Rough figures, taken from calculations and perturbed at random

polar orthorhombic HfO2 (Pca21), In interstitial migration, singly positive
functional: approximate r²SCAN
barrier to migration in the [0 0 1] direction: 1.34 eV